formula; space group; case; theory; remark; result
lithium telluride; Pm; -; ML-r2SCAN; -; estimated E_gap 3.05 eV
Ca11Tb14O32; C2; Ca on Tb's site; ML-r2SCAN with HSE06 band edges; "further charges may be stable; 4f levels left out"; acceptor ionization energy (0/1−) 1.05 eV
VNi2Ga on Si(001), with segregated Ge; -; -; ML-r2SCAN with HSE06 band edges; this method failed a lab check; n-type SBH 0.45 eV
SiCO4; I-4; -; ML-PBE0; -; estimated E_gap 9.62 eV
Zn5TeS4; I-4; (312)-oriented surface; ML-LDA; -; surface energy γ 0.59 J/m^2
amorphous Ge62Al30Ta8 oxynitride with 17% N; -; -; ML-r2SCAN; a learned potential made the glass; formation energy E_f -2.15 eV atom⁻¹
film of YRh2(100) on AsS2(100); -; -; ML-r2SCAN+rVV10; this method failed a lab check; work of separation per unit area 3.23 J/m^2
BaNiGe2; Cmcm; -; ML-r2SCAN; -; ρ(300 K) 40.0 uOhm cm
V5Ga3; P6_3/mcm; (21-31)-oriented surface; ML-r2SCAN; -; electron work function 4.30 eV
amorphous Al75Ge25 oxide; -; -; ML-r2SCAN with HSE06's shift; "a learned potential made the glass; this method failed a lab check"; estimated band gap energy by the Tauc method 4.74 eV
F-43m HfPdSn(110) on F-43m ZnTe(100); -; -; ML-r2SCAN+rVV10; this method failed a lab check; work of separation per unit area 1.63 J/m^2
In0.5Al0.1875Ga0.3125As/indium phosphide heterojunction grown on InP(110); -; -; ML-HSE06 with spin–orbit coupling; this method failed a lab check; ΔE_v (In0.5Al0.1875Ga0.3125As relative to InP) 0.35 eV
ZnSnSiO5; P1; vacant oxygen site; ML-DD-RSH-CAM; further charges may be stable; (1+/0) donor level above the valence band 4.43 eV
AlGaSb (31.25% Al)/InAsSb (50% Sb) heterojunction grown on GaSb(001); -; -; ML-HSE06 with spin–orbit coupling; this method failed a lab check; ΔE_c (InAs0.5Sb0.5 relative to Al0.3125Ga0.6875Sb) -0.89 eV
monolayer phosphorene/graphite interface; -; -; ML-r2SCAN+rVV10; -; work of separation without relaxation 0.34 J/m^2
Cu2CdSnSe2S2; Fmm2; cobalt-for-tin substitution, Δμ at the growth limit of lowest defect ΔH_f; ML-r2SCAN with HSE06 band edges; further charges may be stable; formation energy with the Fermi level at midgap 1.21 eV